crystal	symmetry	functional	estimated band gap [eV]
Ag6TiCa6F22	I4_1/a	ML-HSE06	3.47
V9Ni4O27	P-1	ML-HSE06	0.45
Cu10Zn5Li4S5	P-3m1	ML-HSE06	0.00
Zn2MgY3Cs3Te9	Cmcm	ML-HSE06	1.94
Al2HfCa2Cs12S13	P2/c	ML-HSE06	3.42
Ce2CaNa3B7Te2O14	P3	ML-HSE06	3.15
Bi3La5O12	Im-3m	ML-HSE06	3.41
LiGe2N3	Pbcn	ML-HSE06	4.13
Rb2CdGeSe2S2	C2	ML-DD-r²SCANH with spin-orbit coupling	3.91
ReK2N3	Cmcm	ML-G0W0 with spin-orbit coupling	1.95
NbMgLaSrO6	Pc	ML-HSE06	5.24
Ni2V3Ti5Li3Ge5	C2	ML-HSE06	0.85
Sc8Te3	R-3m	ML-HSE06	0.00
In2Sr4H7F7	P-1	ML-HSE06	3.63
In6HgK6O13	C222	ML-HSE06	2.65
MgHg4Te5	Ibam	ML-HSE06	0.42